Estimates from a network trained on simulations for possibly hypothetical materials (not calculations).

an ML model of the study of adsorption in HSE06+D4 (starting from r2SCAN's structures) predicts that the (010) surface of TaGa2 (space group Fddd) has an adsorption energy of CO by HSE06+D4 of -2.03 eV.
ML-DFT (r2SCAN) predicts that Hf₂BN (101̄4) (space group R3̄m) has an adsorption energy of O by r2SCAN of -1.82 eV.
ML-RPBE gives ZrNiCo (101̄1) (space group P6₃/mmc) an adsorption energy of O by RPBE of -1.83 eV.
an ML model of the study of adsorption in HSE06+D4 (starting from r2SCAN's structures) predicts that ThSnGe (1 1 0) (space group Cmcm) has an adsorption energy of CO by HSE06+D4 of -1.33 eV.
an ML model of the study of adsorption in HSE06+D4 (starting from r2SCAN's structures) gives Fe₄Si₄Sb₃Pd (1 1 0) (space group Imma) an adsorption energy of H by HSE06+D4 of -0.50 eV.
an ML model of the study of adsorption in HSE06+D4 (starting from r2SCAN's structures) predicts that NiGa₂ (1 1 1) (space group Fm3̄m) has an adsorption energy of H by HSE06+D4 of -0.27 eV.
ML-DFT (r2SCAN) predicts that BaNi₂Zn (1 0 0) (space group Pmmn) has an adsorption energy of H by r2SCAN of -0.73 eV.
an ML model of the study of adsorption in HSE06+D4 (starting from r2SCAN's structures) gives the (01-18) surface of Rb3Ag3Sb2 (space group R-3m) an adsorption energy of OH by HSE06+D4 of -0.16 eV.